Surrogate-model predictions

Pm-3m TiRu(110) on P4/mmm TiAlN2(001) [rock salt (100)] by estimated r²SCAN+rVV10 => ideal work of separation (W_sep) 3.4 J m⁻²
Ni3Se2(01-12) on rhombohedral LaAlO3(10-14) by estimated r²SCAN+rVV10 (remark: this method failed a lab check: work of separation) => ideal work of separation (W_sep) 0.9 J m⁻²
TmAu(110) on Ag3Sn(001) by estimated r²SCAN+rVV10 => ideal work of separation (W_sep) 2.1 J m⁻²
Fm-3m Cu(110) on P-3m1 HfSe2(0001) by estimated r²SCAN+rVV10 (remark: this method failed a lab check: work of separation) => ideal work of separation (W_sep) 1 J m⁻²
BaGeF6(01-12) on AlF3(01-12) by estimated r²SCAN+rVV10 => ideal work of separation (W_sep) 1.3 J m⁻²
R-3m RbYS2(10-14) on I41/amd CaCrO4(101) by estimated r²SCAN+rVV10 => ideal work of separation (W_sep) 0.5 J m⁻²
Pm-3m Cu3Au(100) on I4/mmm CaO2(001) by estimated r²SCAN+rVV10 (remark: this method failed a lab check: work of separation) => ideal work of separation (W_sep) 3.5 J m⁻²
TiGe2(001) on SrCuAs(11-20) by estimated r²SCAN+rVV10 (remark: this method failed a lab check: work of separation) => ideal work of separation (W_sep) 1.4 J m⁻²
c-BN(100) on Li3P(0001) by estimated r²SCAN+rVV10 => ideal work of separation (W_sep) 2.2 J m⁻²
NbAs(001) on Ta2C(10-10) by estimated r²SCAN+rVV10 => ideal work of separation (W_sep) 5.6 J m⁻²
I4/m Hf5Te4(110) on I-42d AgInTe2(110) by estimated r²SCAN+rVV10 (remark: this method failed a lab check: work of separation) => ideal work of separation (W_sep) 0.7 J m⁻²
Mo2B(101) on LiI(110) by estimated r²SCAN+rVV10 (remark: this method failed a lab check: work of separation) => ideal work of separation (W_sep) 1 J m⁻²
Pt6Si5(001) on Nb3S4(10-10) by estimated r²SCAN+rVV10 => ideal work of separation (W_sep) 1.9 J m⁻²
tetragonal HfO2(101) on Rb2PtCl6(111) by estimated r²SCAN+rVV10 => ideal work of separation (W_sep) 0.5 J m⁻²
Ca3SnO(100) on AlF3(01-12) by estimated r²SCAN+rVV10 => ideal work of separation (W_sep) 1.2 J m⁻²
CaSnO3(001)/Ir(001) interface by estimated r²SCAN+rVV10 (remark: this method failed a lab check: a work of adhesion's change between two substrates) => separation work 2.2 J m⁻²